At the ML-r²SCAN level, a dilute Ni solute in Al (Fm-3m) shows a solution energy relative to the elemental solute of -0.92 eV.

According to ML-r²SCAN, a dilute Pt solute in Rh (Fm-3m) has a solution energy relative to the elemental solute of -0.08 eV.

According to ML-r²SCAN, an isolated Bi impurity in molybdenum has a solution energy relative to the elemental solute of 2.33 eV.

At the ML-r²SCAN level, an isolated Sc impurity in copper shows a solution energy relative to the elemental solute of 0.03 eV.

At the ML-r²SCAN level, a dilute Cu solute in Hf (P63/mmc) shows a solution energy relative to the elemental solute of 0.66 eV.